Note: every value here is a machine-learned estimate of the named method's result; none was calculated or measured. Some random noise has been added.

For the phosphorus-silver pair (P_As–Ag_i) in cubic GaAs, the estimated HSE E_bind (neutral defects, positive = bound) is -0.2 eV.
The entry for the complex formed by a zinc interstitial and an iron dopant on a zirconium site in monoclinic ZrO2 (P2_1/c, No. 14) records the estimated HSE binding energy (positive if they attract) (between neutral defects) as about 5.6 eV.
The estimated HSE value of the neutral-state binding energy for the 1NN complex of one Al atom adsorbed on the sheet with a single H adatom in single-layer WS₂ is 2.4 eV.
In the estimated HSE description of P on O's site next to interstitial Co in cubic Y2O3 (Ia-3), the pairing energy (isolated defects minus complex) for neutral pair from neutral constituents is about 4.6 eV.
